ML estimates for possibly hypothetical materials (not first-principles results).

Task: estimate the ML-r²SCAN+rVV10 result for bilayer ThSe₃ (remark: this method failed a lab check).
Answer: work of separation 0.277 J/m²

Task: estimate the ML-r²SCAN+rVV10 result for bilayer CrS₂ (remark: this method failed a lab check).
Answer: work of separation 0.387 J/m²

Q: What does ML-r²SCAN+rVV10 give for bilayer LaSe3 (remark: this method failed a lab check)?
A: The work of separation is 0.343 J/m².

Q: What does ML-r²SCAN+rVV10 give for bilayer AlO(OH) (remark: this method failed a lab check)?
A: The work of separation is 0.931 J/m².

Task: estimate the ML-r²SCAN+rVV10 result for bilayer SbI₃ (remark: this method failed a lab check).
Answer: work of separation 0.192 J/m²

Task: estimate the ML-r²SCAN+rVV10 result for bilayer PbAs₂Se₄ (remark: this method failed a lab check).
Answer: work of separation 0.323 J/m²

Q: What does ML-r²SCAN+rVV10 give for bilayer ZnBr₂ (remark: this method failed a lab check)?
A: The work of separation is 0.189 J/m².

Q: What does ML-r²SCAN+rVV10 give for bilayer GeI₂ (remark: this method failed a lab check)?
A: The work of separation is 0.202 J/m².

Task: estimate the ML-r²SCAN+rVV10 result for bilayer HfTiTe4 (remark: this method failed a lab check).
Answer: work of separation 0.338 J/m²

Task: estimate the ML-r²SCAN+rVV10 result for bilayer ZrSe₅ (remark: this method failed a lab check).
Answer: work of separation 0.275 J/m²

Task: estimate the ML-r²SCAN+rVV10 result for bilayer TaS₂Br₂ (remark: this method failed a lab check).
Answer: work of separation 0.224 J/m²

Q: What does ML-r²SCAN+rVV10 give for bilayer MoO₃ (remark: this method failed a lab check)?
A: The work of separation is 0.381 J/m².

Q: What does ML-r²SCAN+rVV10 give for bilayer ZnAl₂S₄ (space group 160) (remark: this method failed a lab check)?
A: The work of separation is 0.449 J/m².

Q: What does ML-r²SCAN+rVV10 give for bilayer CoNiSe₄ (remark: this method failed a lab check)?
A: The work of separation is 0.686 J/m².

Task: estimate the ML-r²SCAN+rVV10 result for bilayer AuOBr (remark: this method failed a lab check).
Answer: work of separation 0.257 J/m²

Q: What does ML-r²SCAN+rVV10 give for bilayer GeH (remark: this method failed a lab check)?
A: The work of separation is 0.219 J/m².